Estimated by a model fitted to DFT

Formula, Method, Remark, Result
RuAl (110) covered by Hf2Te (100), ML-r²SCAN+rVV10, -, work of separation per unit area 2.8 J/m^2
P6/mmm LaZn5(0001) on Pm-3n V3Si(110), ML-r²SCAN+rVV10, -, work of separation per unit area 3.6 J/m^2
AlNbO4 (20-1) covered by BaO2 (001), ML-r²SCAN+rVV10, -, work of separation per unit area 0.4 J/m^2
interface between Sn (100) and CrB-type TaB (101), ML-r²SCAN+rVV10, "this method has passed no lab check, and failed one on pairs that react", interface separation energy 2.2 J/m^2
Ca(111) on Ta-ended Ta2B(001) (CuAl2 structure), ML-r²SCAN+rVV10, "this method has passed no lab check, and failed one on pairs that react", interface separation energy 2.2 J/m^2
Fd-3m Pd13Te3(111) on P63/mmc WSe2(0001), ML-r²SCAN+rVV10, this method failed a lab check: work of separation, work of separation per unit area 1 J/m^2
CdSiAs2 (110) covered by Os (0001), ML-r²SCAN+rVV10, this method failed a lab check: work of separation, work of separation per unit area 2.8 J/m^2
IrO2 (100) covered by YH2 (110), ML-r²SCAN+rVV10, -, work of separation per unit area 3.4 J/m^2
NdTe (100) covered by Pm (0001), ML-r²SCAN+rVV10, -, work of separation per unit area 1.7 J/m^2
YNi2 (111) covered by MoSi2 (101), ML-r²SCAN+rVV10, -, work of separation per unit area 3.6 J/m^2
TiSe2 (0001) covered by Cu3Al (021), ML-r²SCAN+rVV10, -, work of separation per unit area 1 J/m^2
TaN (10-10) [P-6m2] covered by TbHg (100), ML-r²SCAN+rVV10, -, work of separation per unit area 2.9 J/m^2